Machine-learning estimates, not calculations

compound & method & remark & work of separation [J/m²] \\
\hline
rhombohedral Sb (0001) grown on β-ThCl$_{4}$ (100) & estimated r²SCAN+rVV10 & this method failed a lab check: work of separation & 0.2 \\
rhombohedral Bi$_{2}$Te$_{2}$S (0001) grown on hexagonal Al$_{5}$C$_{3}$N (0001) & estimated r²SCAN+rVV10 & - & 0.4 \\
tetragonal TiAl (110) grown on trigonal ZrTe$_{2}$ (0001) & estimated r²SCAN+rVV10 & - & 1.1 \\
hexagonal SrPd$_{5}$ (0001) grown on α-MoGe$_{2}$ (001) & estimated r²SCAN+rVV10 & - & 3.6 \\